Ca2Rh2Al (C2/c) by ML-DFT-r2SCAN -> G 32.0 GPa
PdPb2/InAs(001) interface by ML-DFT-r2SCAN -> interfacial energy γ 0.58 J m-2
non-crystalline 96SiO2–4ZrO2 (mol%) by ML-r2SCAN+rVV10 (remark: a learned potential made the glass) -> modulus of elasticity 67 GPa
InRu2Th2 (Cmmm, #65) by ML-DFT-r2SCAN -> bulk modulus B 104 GPa
Zn0.8125Mg0.1875Se0.4375Te0.5625/GaAs0.625P0.375 on GaSb(110) by ML-HSE06 + spin-orbit coupling (remark: this method failed a lab check) -> conduction-band edge of GaAs0.625P0.375 above that of Zn0.8125Mg0.1875Se0.4375Te0.5625 -0.89 eV
GaNaP (P-3m1, #164) by ML-DFT-r2SCAN -> bulk modulus B 31.2 GPa
amorphous Ti0.7Nb0.3O2.15 on InGaSb2 by ML-r2SCAN with hybrid band edges (remark: a learned potential made the glass; this method failed a lab check) -> conduction-band edge of Ti0.7Nb0.3O2.15 above that of InGaSb2 1.43 eV
elemental bismuth (P6_3/mmc, #194), isolated Co solute atom by ML-DFT-r2SCAN -> solution energy relative to the elemental solute 2.15 eV
Ba3Ti3O12B2 (P2/c, #13) by ML-DFT-r2SCAN -> static dielectric constant 23.3
CsMoSe2(AsSe4) (Fddd) by ML-DFT-HSE06 -> predicted Eg 1.54 eV
indium orthotantalate (P2/c, #13), tantalum-site tungsten by ML-DD-RSH-CAM (remark: further charges may be stable) -> (0/+1) level relative to the valence band maximum 4.48 eV
amorphous Ti81Ni19 oxide by ML-r2SCAN+rVV10 (remark: a learned potential made the glass) -> formation energy E_f -3.07 eV atom⁻¹